Output of a DFT surrogate for real and hypothetical materials (not simulated directly):

Task: estimate the ML-r2SCAN+U+rVV10 result for Fe$_{5}$ZrO$_{4}$(BO$_{3}$)$_{2}$ [Pmc2$_{1}$].
Answer: formation energy -2.20 eV/atom

Q: What does ML-HSEsol give for Ba$_{3}$Sr$_{2}$In$_{2}$Se$_{6}$ [R$\bar{3}$m]?
A: The formation energy is -1.86 eV/atom.